Properties predicted by machine learning (not simulated directly).

| crystal | functional | electron Schottky barrier [eV] |
|---|---|---|
| titanium(0001)/SrO-ended strontium titanate (001) (cubic perovskite structure) interface | ML-r²SCAN+rVV10 with HSE06 band edges | 0.01 |